Predictions of a model fitted to DFT for possibly hypothetical materials (not simulated directly).

| Formula | Space group | Theory | Spin-orbit-induced spin splitting in the valence band [meV] |
|---|---|---|---|
| BaYSiH | P3m1, trigonal | ML-r2SCAN+SOC | 0.31 |
| RbBaAs | Pnma, orthorhombic | ML-r2SCAN+SOC | 0.00 |
| PbSn3Te4 | Cmmm | ML-r2SCAN+SOC | 0.00 |
| PbIn2Br2I2 | C2/m, monoclinic | ML-r2SCAN+SOC | 0.00 |